These calculated values have been blurred a little, so none is exact.

Modelling the phosphorus dopant occupying germanium site 4, surrounded by 2 Ti, 3 Ge and 1 Si, in the film of an a-Ti0.33(Si,Ge)0.67-on-Si0.5Ge0.5 contact (sample 4) with approximate HSE06 + spin-orbit coupling, one finds that the segregation energy ΔE_seg vs. bulk is about -0.9 eV.
We consider an O vacancy neighboring an O vacancy in α-quartz silicon dioxide (remark: v_O–v_O(+4) may not be converged; v_O–v_O(+2) may not be converged), for which the approximate HSE06 (2+/4+) defect level below the bottom of the conduction band is 5.9 eV.
We consider a C-for-Si substitution neighboring a P-for-Si substitution in zinc-blende SiGe (#216, an ordered alloy) (remark: C_Si–P_Si(+1) can rearrange into a lower defect; C_Si(0) can rearrange into a lower defect; P_Si(+1) can rearrange into a lower defect), for which the approximate HSE06 association energy (neutral defects, > 0 is attractive) is -0.1 eV.
Estimated segregation energy ΔE_seg vs. bulk for indium incorporated in the film on the silicon site surrounded by 4 titanium and 3 silicon atoms (site 1) in sample 3 of silicon contacted with amorphous Ti0.50Si0.50 (approximate r2SCAN (Ansatz, on VASP's structure)): -0.61 eV.
In the case of a C-for-N substitution neighboring a S-for-N substitution in boron nitride (#216), the association energy (neutral defects, > 0 is attractive) from approximate HSE06 is about 5.73 eV.
For a B-for-Si substitution neighboring a N vacancy in sinoite (disilicon dinitride oxide) (remark: B_Si–v_N(+2) can rearrange into a lower defect; B_Si–v_N can rearrange into a lower defect; v_N(+3) can rearrange into a lower defect; v_N can rearrange into a lower defect), the association energy (E_F at the VBM, > 0 is attractive) expected from approximate HSE06 is about 3.21 eV.
Approximate r2SCAN with HSE06 band edges | AuCu on Ge(110) (remark: this method failed its lab check) | E_F − E_v at the interface | 0.14 eV
For an Al-for-Zn substitution neighboring interstitial H in indium gallium zinc oxide (#10, an ordered alloy), we find the approximate HSE06 association energy (Al_Zn¹⁺ + H_i¹⁺ → (Al_Zn–H_i)²⁺, > 0 is attractive) to be -0.44 eV.
We consider Ti migration by the vacancy mechanism in ZrO2 (P21/c, monoclinic, on Zr's site, paired with a vacancy of Zr, charge -4), for which the approximate r2SCAN activation barrier for 3D migration (upper bound) is 4.17 eV.
Q: What is the approximate r2SCAN solute–vacancy binding energy E_b (E_b > 0 for attraction) for Zn migration by the vacancy mechanism in Au (Fm-3m, fcc, on Au's site, paired with a vacancy of Au)? A: 0.05 eV.
The approximate HSE06 metastable (0/1+) defect level below the bottom of the conduction band for a C-for-O substitution neighboring interstitial H in monoclinic hafnium dioxide (#14) is about 1.9 eV.
The approximate r2SCAN+rVV10 with HSE06 band edges barrier height for electrons going from LiO to AlN for AlN(10-10) (P63mc)/LiO(10-10) (P63/mmc) is about 1.6 eV.
Using approximate r2SCAN, we find that the (0 0 1) in-plane migration barrier for migration of the Sn interstitial in hexagonal lanthanum(III) oxide (+4 charge state) is about 1.53 eV.
Going by approximate r2SCAN+rVV10, the interface separation energy for Ti(0001) on TaB(101) (CrB structure) (remark: this method failed its lab check) should be about 4.96 J m⁻².
The entry for a Be-for-B substitution neighboring a Mg-for-B substitution in c-boron nitride records the approximate HSE06 association energy (neutral defects, > 0 is attractive) as 1.18 eV.
Based on approximate HSE06, the association energy (neutral defects, > 0 is attractive) for Ga on Ti's site next to Mg on Ti's site in rutile TiO2 (P42/mnm) (remark: sensitive to the host's soft mode; Ga_Ti–Mg_Ti(0) may not be converged) is estimated at 0.28 eV.
